{"compound": "Pb15NiS48", "space_group": "P1", "system": "(011) surface", "method": "ML-r2SCAN+rVV10", "VBM depth below vacuum [eV]": 5.02}
{"compound": "Mg2TiSnO6", "space_group": "R-3", "method": "ML-r²SCAN", "static dielectric constant": 20.7}
{"compound": "Er5Si3/Si(001) interface, with segregated Be", "method": "ML-r²SCAN", "interface energy [J m-2]": 0.61}
{"compound": "CaYCrNbO6", "space_group": "Pc", "system": "at 300 K", "method": "ML-r2SCAN+rVV10", "κ_L (isotopically pure) [W m⁻¹ K⁻¹]": 4.3}
{"compound": "Ra2NiF6", "space_group": "I4/mmm", "method": "ML-r2SCAN+U", "formation energy [eV/atom]": -3.52}
{"compound": "SrTe(100) on orthorhombic BaTiO3(010), lattice match 2", "method": "ML-r2SCAN+rVV10 with HSE06 band edges", "valence band discontinuity ΔE_v (positive if higher in SrTe) [eV]": 2.67}
{"compound": "Na2RhPt2", "space_group": "Immm", "method": "ML-r²SCAN", "formation energy [eV/atom]": -0.17}
{"compound": "Ba2Hf2ZrTe5", "space_group": "P4mm", "method": "ML-r²SCAN", "mean linear CTE at 300 K [10⁻⁶/K]": 11.8}
{"compound": "Pt5Ga3/N-terminated diamond(001) interface", "method": "ML-r²SCAN", "interface energy [J m-2]": 3.64}
{"compound": "Ag2CdSnSeS3", "space_group": "Cm", "system": "Sn-site Sb", "method": "ML-HSE", "remark": "further charges may be stable", "(+1/0) CTL above the VBM [eV]": 0.90}
{"compound": "KBaGa8As2S8", "space_group": "P2_1/c", "system": "antisite Ga on the As sublattice, in the growth that favours it most", "method": "ML-r2SCAN with HSE06 band edges", "remark": "further charges may be stable", "defect formation enthalpy with the Fermi energy at midgap [eV]": 1.36}
{"compound": "ScSe2", "space_group": "C2/m", "system": "As on Se's site, in the growth that favours it most", "method": "ML-r2SCAN with HSE06 band edges", "remark": "further charges may be stable", "defect formation enthalpy with the Fermi energy at midgap [eV]": 1.75}
{"compound": "Ho(0001) deposited on Ag2BaSnS4(001)", "method": "ML-r2SCAN+rVV10", "remark": "this method failed a lab check", "work per unit area to separate the interface into two free surfaces [J m-2]": 2.68}
{"compound": "ZrNbGa4", "space_group": "Pmmm", "system": "neutral Zr monovacancy, Zr-rich", "method": "ML-r²SCAN", "ΔE_f [eV]": 1.88}
{"compound": "amorphous 72.4Al2O3–27.6SiO2 (mol%)", "method": "ML-r2SCAN+rVV10", "remark": "a learned potential made the glass", "mass per unit volume [g/cm³]": 3.04}
{"compound": "crystalline WYN2 on top of a-ZrO2", "method": "ML-r²SCAN", "remark": "a learned potential made the glass", "work per unit area to separate the interface without relaxation [J m-2]": 2.63}